Estimates for ideal, clean interfaces

compound	functional	remark	ideal work of separation [J m⁻²]
Sn(100) on BeAl2O4(101) (olivine structure)	ML-r²SCAN+rVV10	this method failed a lab check: a work of adhesion's change between two substrates	0.65
hexagonal WC(11$\bar{2}$0) deposited on hexagonal MnAs(10$\bar{1}$0)	ML-r²SCAN+rVV10	-	2.21